Machine-learning estimates, not calculations

monoclinic HfO2, N atom occupying an O site beside Lu substituting for Hf by ML-predicted HSE06 → reaction energy gain for Lu_Hf(-1) + N_O(+4) → Lu_Hf–N_O(+3) 1.2 eV
α-Al2O3 (R-3c), Fe on Al's site next to interstitial Ni by ML-estimated HSE06 → stabilization energy of the pair in Fe_Al(0) + Ni_i(+1) → Fe_Al–Ni_i(+1) 0.65 eV
SiC (P63mc), vacancy-mediated Y diffusion, 4H, on C's site, paired with a vacancy of C, charge -1 by ML-estimated r2SCAN → kinetic barrier to long-range diffusion 4.55 eV
2H-AlN, Fe_Al-Ti_Al complex by ML-estimated HSE06 → energy gain upon Fe_Al(-1) + Ti_Al(-1) → Fe_Al–Ti_Al(-2) -0.17 eV
silicon, N interstitial paired with a single Pd atom replacing Si at nearest-neighbour distance by estimated HSE06 (remark: shallow levels aren't counted) → +1/0 charge-state transition energy above the VBM 0.38 eV
wurtzite GaN (P63mc), single Cl atom replacing N paired with a single F atom replacing N at nearest-neighbour distance by estimated HSE06 (remark: shallow levels aren't counted) → transition level above valence band (+2/0) 3.02 eV
quartz (SiO2) (P3221), first-neighbour pair formed by an interstitial Na atom and an extra C atom between lattice sites by surrogate HSE06 → pair binding energy (C_i(+1) + Na_i(+1) → C_i–Na_i(+2)) -0.8 eV